compound  space group  functional  shear modulus [GPa]
ZnMn2Te3  P3m1  ML-r2SCAN+rVV10  15.0
TiNb8V3N2  I41/a, #88  ML-r2SCAN  65
Pr3TmFe20P3N9  Pnma, #62  ML-r2SCAN  82
SnB3O6  R3, #146  ML-PBEsol  20.3
BaCuCO3  Ibca, #73  ML-r2SCAN  25.1
SrMgPt2Si2  P-6m2, #187  ML-r2SCAN  43.4
Ca2AgRh3Ge4  P-4m2  ML-r2SCAN  27.9
K2Nb2AsP3O16  P21/m  ML-r2SCAN  28.0
Cu4AsSn10  R3m, #160  ML-r2SCAN  22.1
AcAsO4  I41/a, #88  ML-r2SCAN  47.7
Fe3Zn4Ga  Pmmm, #47  ML-r2SCAN  56
InSnBr4  C2/m, #12  ML-r2SCAN  4.24